| Crystal | Symmetry | Method | Result |
|---|---|---|---|
| Sr2Co4AlSi3 | P-4m2, No. 115 | ML-r²SCAN | elastic constant C13 59 GPa |
| CaFe2O4 | Pbcm | ML-r2SCAN+U shifted to the HSE06 gap | refractive index at 589 nm for light polarized along c 2.29 |
| Ag2RuF7 | C2/c, No. 15 | ML-r2SCAN+U shifted to the HSE06 gap | predicted absorption edge offset above E_g 0.031 eV |
| Y2TiTeO8 | I-4 | ML-r²SCAN | band gap pressure coefficient 26 meV/GPa |